compound  symmetry  system  theory  remark  result
perovskite ZnGeO3  Pnma  Ge_Zn + Zn_Ge antisite pair, charge: 0  ML-r²SCAN  -  energy to exchange two nearby atoms 1.17 eV
amorphous Sr67As21Ta12 oxide  -  -  ML-r²SCAN  a learned potential made the glass  formation energy -2.90 eV/atom
Ca2MgSb9  I4/m  -  ML-r2SCAN+rVV10  -  bulk modulus 43.2 GPa
Cu2CdSiTeS3  Pmn2_1  -  ML-r²SCAN  -  electronic permittivity by r2SCAN 7.62